# A fitted model's guesses (not first-principles results)

We ran ML-DFT (r2SCAN) on amorphous SiO2/HfO2 with a mixed-oxide dipole layer (75% Al, 25% Tc) (remark: a learned potential made the glass; this method failed a lab check; the HfO2 is largely crystalline) and found that its threshold voltage shift ΔVth is 0.041 V.
We ran ML-DFT (r2SCAN) on amorphous SiO2/HfO2 with an oxide layer of 75% La and 25% Lu (remark: a learned potential made the glass; this method failed a lab check; the HfO2 is largely crystalline) and found that its threshold voltage shift ΔVth is -0.544 V.
We ran ML-DFT (r2SCAN) on amorphous SiO2/HfO2 with a mixed-oxide dipole layer (75% Ta, 25% Nb) (remark: a learned potential made the glass; this method failed a lab check; the HfO2 is largely crystalline) and found that its threshold voltage shift ΔVth is -0.207 V.
When amorphous SiO2/HfO2 with a mixed-oxide dipole layer (75% La, 25% Sc) is calculated with ML-DFT (r2SCAN) (remark: a learned potential made the glass; this method failed a lab check; the HfO2 is largely crystalline), the threshold voltage shift ΔVth is -0.540 V.
When an amorphous SiO2–HfO2 dielectric stack whose Li–Y–O interlayer contains 10.9×10¹⁴ cations per square centimetre (50% Li and 50% Y) is calculated with ML-DFT (r2SCAN) (remark: a learned potential made the glass; this method failed a lab check; the HfO2 is largely crystalline), the threshold voltage shift ΔVth is -0.668 V.
We ran ML-DFT (r2SCAN) on amorphous SiO2/HfO2 with an oxide layer of Tm, at 10.9×10¹⁴ cations/cm² (remark: a learned potential made the glass; this method failed a lab check; the HfO2 is largely crystalline) and found that its threshold voltage shift ΔVth is -0.244 V.
When amorphous SiO2/HfO2 with an oxide layer of 50% Ba and 50% Ho is calculated with ML-DFT (r2SCAN) (remark: a learned potential made the glass; this method failed a lab check; the HfO2 is largely crystalline), the threshold voltage shift ΔVth is -0.921 V.
We ran ML-DFT (r2SCAN) on amorphous SiO2/HfO2 with a mixed-oxide dipole layer (75% In, 25% Ta) (remark: a learned potential made the glass; this method failed a lab check; the HfO2 is largely crystalline) and found that its threshold voltage shift ΔVth is -0.116 V.